Surrogate-model predictions for real and hypothetical materials (not calculations):

When N4Pt2Zn (C2/m, monoclinic) is calculated with ML-DFT-r2SCAN, the resistivity times mean free path along worst axis is 126 ×10⁻¹⁶ Ω m².
We ran ML-DFT-r2SCAN on Ba4CaZn10Ga3Si30 (P4/nmm, tetragonal) and found that its resistivity times mean free path along worst axis is 224 ×10⁻¹⁶ Ω m².